Rough figures, taken from calculations and perturbed at random

Q: What does approximate HSE06 give for the Al_Hf-La_Hf pair in monoclinic HfO2 (remark: the host may rearrange around Al_Hf–La_Hf(0))?
A: The transition level below conduction band (0/-2) is 4.26 eV.

Q: What does approximate HSE06 give for a complex of Mg substituting for Al and N substituting for O in α-Al2O3 (R-3c)?
A: The energy gain upon Mg_Al(-1) + N_O(+1) → Mg_Al–N_O(0) is 1.11 eV.

Task: estimate the approximate HSE06 result for a nearest-neighbor pair of S replacing a C atom and P in place of one Si atom in 4H-SiC.
Answer: binding energy (positive if they attract) (between neutral defects) 1.24 eV